## PuFeRuGe2 [#119]
ML-r2SCAN results
bulk elastic modulus: 118 GPa

## Au2CdSiTe2S2 [#5]
ML-r2SCAN results
directionally averaged lattice thermal conductivity κ_l at 300 K for a monoisotopic composition (Peierls–Boltzmann equation, r2SCAN): 1.1 W/m·K

## Ta(110) [Im-3m]/Si3N4(10-10) [P31c]
ML-r²SCAN+rVV10 results
remark: this method failed a lab check
work of separation per unit area: 3.7 J m-2

## sodium yttrium fluoride [#143], (2-1-11)-oriented surface
ML-r2SCAN results
γ_surf: 0.7 J m-2